Estimated by a model fitted to DFT

SiC (space group P63mc), vacancy-mediated As diffusion, 4H, on C's site, paired with a vacancy of C, charge -1 / surrogate r2SCAN / activation energy for migration 3.94 eV